Machine-learning estimates (not simulated directly)

* Ba2As3Si (Fmmm): ML-r²SCAN single-crystal elastic constant C11 72 GPa
* BiRhAu2Br12 (P1): ML-r²SCAN+rVV10 energy spacing of the two uppermost valence bands 0.069 eV